ML estimates (not simulated directly)

Crystal & Space group & Method & Electron band mass [m_e] \\
\hline
K$_6$SrO$_4$ (potassium strontium oxide) & P6$_3$/mmc & ML-DFT (r2SCAN) & 0.5 \\